Formula  Space group  Theory  Hydrostatic piezoelectric strain coefficient (magnitude) [pC/N]
Sr4OCl6  P63mc  ML-r2SCAN+rVV10 and r2SCAN  1.03
SrGa2O4  Ama2  ML-DFT (r2SCAN)  1.95
Sc3MnAlS7  P63  ML-r2SCAN and HSE06  6.17
GeF4  Fdd2  ML-PBEsol+U  6.77
KPrMo2O8  P3m1  ML-r2SCAN and HSE06  1.86
TaFe2MoO6  R3  ML-r2SCAN+U and HSE06  2.64
NaCl  P63mc  ML-r2SCAN+rVV10 and r2SCAN  3.56
SrGeP2  P31m  ML-DFT (r2SCAN)  2.94
LuAl3N4  Cm  ML-DFT (r2SCAN)  2.12
Mg2Sc2As2SeS  R3m  ML-r2SCAN+rVV10 and r2SCAN  0.70
K6Th2SiSe16  Imm2  ML-r2SCAN+rVV10 and r2SCAN  3.79
ScAl(PO4)2  C2  ML-DFT (r2SCAN)  1.62
BaAu2SbLaS3  P1  ML-r2SCAN+rVV10 and r2SCAN  6.87
SrAg2TiSe3O  P1  ML-r2SCAN+rVV10 and r2SCAN  5.59
MnInDyF6  P312  ML-r2SCAN+U and HSE06  0.42
Cu2CdGeSeO3  Cm  ML-DFT (r2SCAN)  3.74